* Y5Si3/H-terminated diamond(111) interface: ML-r2SCAN with HSE06 band edges (remark: this method failed a lab check) electron barrier 3.64 eV
* LaPt2/c-BN(001) interface: ML-r2SCAN with HSE06 band edges (remark: this method failed a lab check) electron barrier 3.95 eV
* VN/ZnO(000-1) interface: ML-r2SCAN with HSE06 band edges (remark: this method failed a lab check) electron barrier -0.06 eV
* TiPt3/Ge(110) interface: ML-r2SCAN with HSE06 band edges (remark: this method failed a lab check) electron barrier 0.57 eV
* Pd2Ga/GaAs(110) interface: ML-r2SCAN with HSE06 band edges (remark: this method failed a lab check) electron barrier 0.71 eV
* ScNi/6H-SiC(0001) interface: ML-r2SCAN with HSE06 band edges (remark: this method failed a lab check) electron barrier 0.86 eV
* NbPd3 on diamond(111): ML-r2SCAN with HSE06 band edges (remark: this method failed a lab check) electron barrier 4.12 eV
* Ti3Pd5 on 4H-SiC(0001): ML-r2SCAN with HSE06 band edges (remark: this method failed a lab check) electron barrier 1.42 eV
* RhO2/SiGe(110) interface: ML-r2SCAN with HSE06 band edges (remark: this method failed a lab check) electron barrier 0.71 eV
* NbGa3/Si(110) interface, with segregated Y: ML-r2SCAN with HSE06 band edges (remark: this method failed a lab check) electron barrier 0.39 eV
* AuAl2/c-BN(001) interface: ML-r2SCAN with HSE06 band edges (remark: this method failed a lab check) electron barrier 2.73 eV
* YGe/4H-SiC(0001) interface: ML-r2SCAN with HSE06 band edges (remark: this method failed a lab check) electron barrier 1.15 eV